| Compound | Symmetry | Case | Functional | IP [eV] |
|---|---|---|---|---|
| GaAl4Sb5 | Imm2 | (100) surface, from the bulk band edges | ML-HSE06 hybrid DFT | 5.13 |